Machine-learning estimates, not calculations

polar orthorhombic HfO2, P on O's site next to a vacancy of O by ML-predicted HSE06 → complex binding energy, P_O(+5) + v_O(+2) → P_O–v_O(+7) -0.91 eV
wurtzite BeO (P63mc), N on O's site next to Zr on Be's site by estimated HSE06 (remark: shallow levels aren't counted) → energy of the 0/-1 transition below the conduction band bottom 2.31 eV
zinc-blende GaAs (F-43m), Al occupying one Ga site in the first coordination shell of the V_As defect by ML-HSE06 → E_B (neutral) 0.25 eV
ZnSe, diffusing Pd interstitials in charge state 0, zinc-blende by estimated HSE06 → migration barrier 0.47 eV
hexagonal La2O3, one Ge atom in place of a host La atom paired with Sb occupying one La site at nearest-neighbour distance by ML-estimated HSE06 (remark: shallow levels aren't counted) → -1/-3 charge-state transition energy above the VBM 4.23 eV
InGaZnO4 (P2/m), Al replacing a Zn atom paired with Y replacing a Ga atom, an ordered alloy by estimated HSE06 → complex binding energy with E_F at the conduction band's bottom 0.07 eV
wurtzite GaN (P63mc), F_N-Ga_i complex by ML-estimated HSE06 (remark: shallow levels aren't counted) → transition level for 0/-1 relative to the VBM 3.1 eV
HfZrO4 (Pc), B on Hf's site next to Fe on Zr's site, an ordered alloy by estimated HSE06 (remark: shallow levels aren't counted) → -1/-2 thermodynamic level (from VBM) 1.54 eV
SiO2, Ge_i(-2), α-quartz by ML-HSE06 → migration energy 0.93 eV
rutile GeO2 (P42/mnm), substitutional Sn on the Ge site immediately neighbouring Se substituting for O by surrogate HSE06 → energy lowering upon pairing, Se_O(+4) + Sn_Ge(0) → Se_O–Sn_Ge(+4) 0.08 eV
rhombohedral LaAlO3, 1NN complex of a single Al vacancy with Fe on the La sublattice by ML-HSE06 → binding energy (positive if they attract) (Fe_La(0) + v_Al(0) → Fe_La–v_Al(0)) 0.7 eV
ZnTe (F-43m), Mo migration by the interstitial mechanism, zinc-blende, charge +1 by surrogate r2SCAN → diffusion barrier 1.07 eV
α-Al2O3, extra, interstitial Fe atom beside substitutional Ge on the Al sublattice by ML-HSE06 → binding energy (positive if they attract) (Ge_Al(+1) + Fe_i(0) → Ge_Al–Fe_i(+1)) 0.42 eV
wurtzite AlN, nearest-neighbor pair of an extra, interstitial nitrogen atom and sodium at an aluminum site by ML-predicted HSE06 → binding energy (positive if they attract) (Fermi level at mid-gap) 1.39 eV
Si-I, Ag on Si's site next to P on Si's site by ML-estimated HSE06 → defect-pair binding energy for Ag_Si(-2) + P_Si(+1) → Ag_Si–P_Si(-1) 1.43 eV
beta-Ga2O3 (C2/m), complex of I in place of one O atom and Ta in place of one Ga atom by ML-estimated HSE06 (remark: shallow levels aren't counted) → transition level above valence band (+3/+2) 2.84 eV
bixbyite Y2O3, F on the O sublattice and Be substituting for Y side by side by estimated HSE06 → binding energy (positive if they attract) (Be_Y(+1) + F_O(+1) → Be_Y–F_O(+2)) 0.5 eV
HfSiO4 (I41/amd), substitutional Re on the Hf site adjacent to substitutional In on the Hf site by surrogate HSE06 → binding energy for E_F pinned at the valence band's top 0.19 eV
zinc-blende GaP, Hf occupying one Ga site next to a vacancy on the P sublattice by ML-predicted HSE06 → association energy for Hf_Ga(+1) + v_P(-3) → Hf_Ga–v_P(-2) 1.99 eV
NiSi, S_Ni-V_Ni pair, orthorhombic by ML-predicted r2SCAN → diffusion barrier 2.12 eV
germanium, nearest-neighbor pair of a C atom at an interstitial site and Ga substituting for Ge by ML-predicted HSE06 → energy released by the reaction Ga_Ge(-1) + C_i(+1) → Ga_Ge–C_i(0) 0.71 eV
monoclinic ZrO2, C on Zr's site next to interstitial Na by ML-estimated HSE06 → binding energy of the neutral pair 2.15 eV
3C-SiC, In_Si-P_C complex by surrogate HSE06 (remark: shallow levels aren't counted) → transition level below conduction band (+1/0) 2.18 eV
zincite (ZnO), Si-on-Zn substitution with Li at an interstitial site as its nearest neighbour by ML-HSE06 → binding energy (positive if they attract) (between neutral defects) -1.03 eV